Estimates, from a fitted model

Columns: ML-estimated band gap [electronvolts]; ML-estimated bulk modulus B [gigapascals]
Cu₀.₇₈In₀.₂₂Ga₀.₇₈Se₂ 1.46 56
Ga₀.₆Y₀.₄N [P6₃mc] 3.22 150
Li₂GeS₃ [C2/c] 3.27 36
BaScHO₂ 3.71 90
PbP0.96Si0.04S3 2.57 33
BaSc2S4 2.37 71
Cd₀.₀₂Ga₀.₉₈Te₀.₀₄As₀.₉₆ 1.33 72
Ba0.2Sr1.8MgRhO6 0.93 140
BaSiBeO4 7.19 100
MoSe₂O₇ 3.22 33
Ag0.0176Cu0.8624Ga0.815Si0.17S2 2.59 90
GdCoO₃ 1.27 180
Cs₂CuCl₃.₂Br₀.₈ 1.97 16
Ca₀.₃Zn₀.₇O 3.79 110
LuCuOSe 2.43 100
Ge₀.₃₅TePb₀.₆₅ 0.42 36